1. Fm-3m SrSe(100) on Pnma SrCdO2(101): ML-r2SCAN+rVV10 with HSE06 band edges VBO (SrSe − SrCdO2) 1.04 eV
2. Fm-3m PbTe(110) on a P63/mmc YCuO2(11-22) substrate, coincidence cell 2: ML-r2SCAN+rVV10 with HSE06 band edges VBO (PbTe − YCuO2) 1.07 eV
3. R-3m Ba3As2O8(0001) on a Pn-3m Cu2O(111) substrate, coincidence cell 2: ML-r2SCAN+rVV10 with HSE06 band edges VBO (Ba3As2O8 − Cu2O) -2.82 eV
4. Fm-3m CaS(100) on a R-3 ZnGeO3(0001) substrate: ML-r2SCAN+rVV10 with HSE06 band edges VBO (CaS − ZnGeO3) 2.06 eV
5. P2/c GdTaO4(001) on R-3m KHoS2(0001): ML-r2SCAN+rVV10 with HSE06 band edges (remark: 4f levels left out) VBO (GdTaO4 − KHoS2) -5.01 eV
6. P42/nmc HfO2(100) on a P63/m Si3N4(11-20) substrate: ML-r2SCAN+rVV10 with HSE06 band edges VBO (HfO2 − Si3N4) -1.73 eV
7. R-3m Ca2AsI(10-14) on a Fm-3m Rb2PtCl6(111) substrate: ML-r2SCAN+rVV10 with HSE06 band edges VBO (Ca2AsI − Rb2PtCl6) 2.24 eV
8. P4mm PbTiO3(100) on an I-42d AgGaSe2(101) substrate: ML-r2SCAN+rVV10 with HSE06 band edges VBO (PbTiO3 − AgGaSe2) -1.23 eV
9. R3m Ga3PO7(11-20) on a P21/c Ba2Bi2O5(10-1) substrate: ML-r2SCAN+rVV10 with HSE06 band edges VBO (Ga3PO7 − Ba2Bi2O5) -1.97 eV
10. P3121 Te(10-10) on P3121 GeO2(10-10): ML-r2SCAN+rVV10 with HSE06 band edges VBO (Te − GeO2) 3.81 eV
11. Pm-3m CsCl(100) on Pm-3m K3OI(100): ML-r2SCAN+rVV10 with HSE06 band edges VBO (CsCl − K3OI) -3.54 eV
12. Fm-3m PbSe(100) on an I-42d CuGaSe2(101) substrate: ML-r2SCAN+rVV10 with HSE06 band edges VBO (PbSe − CuGaSe2) 0.38 eV